Machine-learning estimates, not calculations

Calculations on a cubic calcium oxide (100)/orthorhombic rubidium pentasulfide (001) stack with ML-r²SCAN+rVV10 yield a work per unit area to separate the interface into two free surfaces of 0.4 J/m2.
Calculations on Pnma IrGe(001) on Fm-3m Cs2ZrCl6(100) with ML-r²SCAN+rVV10 (remark: this method failed a lab check: work of separation) yield a work per unit area to separate the interface into two free surfaces of 0.3 J/m2.
Calculations on Fm-3m Ni(111) on I4/m Ti5Se4(110) with ML-r²SCAN+rVV10 yield a work per unit area to separate the interface into two free surfaces of 2.3 J/m2.
With ML-r²SCAN+rVV10, we obtain for a hexagonal chromium antimonide (10$\bar{1}$0)/face-centered cubic silver(100) stack a work per unit area to separate the interface into two free surfaces of 1.5 J/m2.
With ML-r²SCAN+rVV10, we obtain for an α-Ti$_3$AlC$_2$(0001)/L10 NbIr(101) stack a work per unit area to separate the interface into two free surfaces of 4.6 J/m2.
With ML-r²SCAN+rVV10, we obtain for a tetragonal CoPt(101)/orthorhombic molybdenum trioxide (100) stack (remark: this method failed a lab check: work of separation) a work per unit area to separate the interface into two free surfaces of 0.8 J/m2.
Calculations on a cubic barium magnesium tungstate (111)/orthorhombic silicon disulfide (100) stack with ML-r²SCAN+rVV10 yield a work per unit area to separate the interface into two free surfaces of 0.3 J/m2.
With ML-r²SCAN+rVV10, we obtain for Fm-3m VN(100) on Pnnm PtGe2(101) a work per unit area to separate the interface into two free surfaces of 1.4 J/m2.
Calculations on I-42d CdSiAs2(101) on Fm-3m PbS(100) with ML-r²SCAN+rVV10 yield a work per unit area to separate the interface into two free surfaces of 0.3 J/m2.
Calculations on a monoclinic Ni$_3$Sn$_4$(001)/hexagonal niobium nitride (10$\bar{1}$0) stack with ML-r²SCAN+rVV10 yield a work per unit area to separate the interface into two free surfaces of 2 J/m2.
Calculations on a tetragonal CuAu(101)/hcp osmium(10$\bar{1}$1) stack with ML-r²SCAN+rVV10 yield a work per unit area to separate the interface into two free surfaces of 4.2 J/m2.
With ML-r²SCAN+rVV10, we obtain for a NaCl-type thorium monoselenide (100)/hexagonal hafnium diboride (10$\bar{1}$1) stack a work per unit area to separate the interface into two free surfaces of 2.2 J/m2.
Calculations on beryllium(0001) on a Ti-terminated 211 MAX-type titanium tin carbide (0001) substrate with ML-r²SCAN+rVV10 (remark: this method has passed no lab check, and failed one on pairs that react) yield a reversible work per unit area to separate the interface into two free surfaces of 4.2 J/m2.
Calculations on I4/mcm CoSn2(110) on P63/mmc Ho(0001) with ML-r²SCAN+rVV10 yield a work per unit area to separate the interface into two free surfaces of 3 J/m2.
Calculations on an orthorhombic Ru$_5$Si$_3$(110)/cubic aluminum arsenide (110) stack with ML-r²SCAN+rVV10 (remark: this method failed a lab check: work of separation) yield a work per unit area to separate the interface into two free surfaces of 2.8 J/m2.
Calculations on a cubic ruthenium aluminide (110)/monoclinic alumina(100) stack with ML-r²SCAN+rVV10 (remark: this method failed a lab check: work of separation) yield a work per unit area to separate the interface into two free surfaces of 0.8 J/m2.